Machine-learning estimates, not calculations

| formula | method | remark | work of separation W_sep [J/m2] |
|---|---|---|---|
| film of cubic CdS (110) on polar orthorhombic ZrO2 (110) | ML-estimated r2SCAN+rVV10 | - | 0.94 |
| Tl (0001) on top of NbN (001) | ML-estimated r2SCAN+rVV10 | this method has passed no lab check, and failed one on pairs that react | 1.05 |
| P21/m ZrSe3(001) on Pmc21 AlInN2(100) [wurtzite (11-20)] | ML-estimated r2SCAN+rVV10 | - | 0.49 |
| R-3c RhF3(10-14) on Fm-3m CdO(100) | ML-estimated r2SCAN+rVV10 | - | 1.4 |
| Ba (110) on top of RuB2 (110) | ML-estimated r2SCAN+rVV10 | this method has passed no lab check, and failed one on pairs that react | 2 |
| P4/mbm YB4(110) on P4/mmm FePd(001) | ML-estimated r2SCAN+rVV10 | - | 4.48 |
| film of Nb2B3 (111) on Cu (100) | ML-estimated r2SCAN+rVV10 | - | 3.31 |
| Fm-3m Au(111) on P63/mmc Ta4AlC3(0001) | ML-estimated r2SCAN+rVV10 | - | 3.92 |
| film of Pd3Sn (110) on InGaAs2 (001) [zincblende (100)] | ML-estimated r2SCAN+rVV10 | this method failed a lab check: work of separation | 1.99 |
| film of PtSi (101) on PtSn (10-10) | ML-estimated r2SCAN+rVV10 | - | 1.84 |
| Pna21 ZnCl2(100) on C2/m Ga2O3(100) | ML-estimated r2SCAN+rVV10 | - | 0.57 |
| film of Te2O5 (100) on CdTe (111)A | ML-estimated r2SCAN+rVV10 | - | 1 |